ML estimates for real and hypothetical materials:

ML-r2SCAN with HSE06 band edges run on orthorhombic VBa2N3 in #64, Dy-on-Ba substitution (remark: further charges may be stable; 4f levels left out) finished: donor level (+1/0) above Ev = 2.37 eV
ML-r2SCAN+rVV10 with HSE06 band edges run on tetragonal GeSe2 in #122, Sb-on-Ge substitution (remark: further charges may be stable) finished: donor level (+1/0) above Ev = 1.07 eV
ML-DD-RSH-CAM run on tetragonal Zn4CaO5 in #119, Ti-on-Zn substitution (remark: further charges may be stable) finished: donor level (+1/0) above Ev = 4.15 eV
ML-r2SCAN+rVV10 with HSE06 band edges run on ReTcSe2S2 in P-1, interstitial Se (remark: further charges may be stable) finished: donor level (+1/0) above Ev = 0.29 eV
ML-DD-RSH-CAM run on orthorhombic PtGeSb in #61, W-on-Sb substitution (remark: further charges may be stable) finished: donor level (+1/0) above Ev = 0.04 eV
ML-r2SCAN with HSE06 band edges run on Sr3ZrO5 in P1, Nb on Zr's site (remark: further charges may be stable) finished: donor level (+1/0) above Ev = 3.87 eV
ML-r2SCAN+rVV10 with HSE06 band edges run on orthorhombic Sr3Se2S in #71, Sr interstitial (remark: further charges may be stable) finished: donor level (+1/0) above Ev = 3.08 eV
ML-HSE run on YSc7N8 in Cm, Zr on Y's site (remark: further charges may be stable) finished: donor level (+1/0) above Ev = 1.19 eV
ML-r2SCAN with HSE06 band edges run on orthorhombic Ag3PSe4 in #31, Ga-on-Se substitution (remark: further charges may be stable) finished: donor level (+1/0) above Ev = 0.61 eV
ML-HSE run on BeCN2 in I-4m2, interstitial N (remark: further charges may be stable) finished: donor level (+1/0) above Ev = 1.16 eV
ML-DD-RSH-CAM run on HfNAt in Pmmn, N vacancy (remark: further charges may be stable) finished: donor level (+1/0) above Ev = 1.96 eV
ML-r2SCAN with HSE06 band edges run on SrCdP3O2N5 in P21/c, Ni on Cd's site (remark: further charges may be stable) finished: donor level (+1/0) above Ev = 0.46 eV
ML-HSE run on monoclinic NbLaO4 in #15, Nb on the La site (remark: further charges may be stable) finished: donor level (+1/0) above Ev = 3.97 eV
ML-DD-RSH-CAM run on orthorhombic GaK3Sb2 in #72, Sb vacancy (remark: further charges may be stable) finished: donor level (+1/0) above Ev = 1.16 eV
ML-HSE run on cubic ordered Mg0.75Zn0.25O in #221, Cl-on-O substitution (remark: further charges may be stable) finished: donor level (+1/0) above Ev = 4.20 eV
ML-HSE run on orthorhombic ordered Ca0.25Sr0.75O in #65, F-on-O substitution (remark: further charges may be stable) finished: donor level (+1/0) above Ev = 4.84 eV
ML-DD-RSH-CAM run on orthorhombic Nb2Ba2O7 in #36, O interstitial (remark: further charges may be stable) finished: donor level (+1/0) above Ev = 2.29 eV
ML-r2SCAN with HSE06 band edges run on zincblende ZnO, C-on-O substitution (remark: further charges may be stable) finished: donor level (+1/0) above Ev = 1.29 eV
ML-HSE run on CdMgSe2 in I-42d, In on Cd's site (remark: further charges may be stable) finished: donor level (+1/0) above Ev = 2.54 eV
ML-r2SCAN with HSE06 band edges run on BeSiAsSb in Cc, O on As's site (remark: further charges may be stable) finished: donor level (+1/0) above Ev = 0.26 eV
ML-HSE run on monoclinic Ti2Rb2O5 in #12, O interstitial (remark: further charges may be stable) finished: donor level (+1/0) above Ev = 1.00 eV
ML-r2SCAN+rVV10 with HSE06 band edges run on trigonal CaBa2Te3 in #164, Br-on-Te substitution (remark: further charges may be stable) finished: donor level (+1/0) above Ev = 2.14 eV
ML-r2SCAN with HSE06 band edges run on tetragonal SrS3 in #113, H at an interstitial site (remark: further charges may be stable) finished: donor level (+1/0) above Ev = 0.98 eV
ML-HSE run on monoclinic FeCdSiO4F in #15, Ti-on-Fe substitution (remark: further charges may be stable) finished: donor level (+1/0) above Ev = 3.06 eV